Estimates, from a fitted model

# ML-estimated transverse sound velocity v_T [km/s]; ML-estimated bulk modulus [gigapascals]; ML-estimated heat conductivity [W/mK]; ML-estimated formation enthalpy [eV/atom]; ML-estimated volume per atom [Å³]
Nb0.45Ti0.55S2 2.90 52 4.0 -1.33 19.19
CaSbPt 2.08 90 21 -1.01 22.5